hexagonal Be2Ni3Ho [P6/mmm, No. 191] | ML-r²SCAN | intrinsic resistivity at 300 K 12.5 μΩ cm
tetragonal ZnCu3Zr4 [P4/mmm, No. 123] | ML-r²SCAN | intrinsic resistivity at 300 K 67 μΩ cm
hexagonal InMnAg [P-62m, No. 189] | ML-r²SCAN | intrinsic resistivity at 300 K 31.4 μΩ cm
MgAuTi [P213] | ML-PBEsol + spin-orbit coupling | intrinsic resistivity at 300 K 78 μΩ cm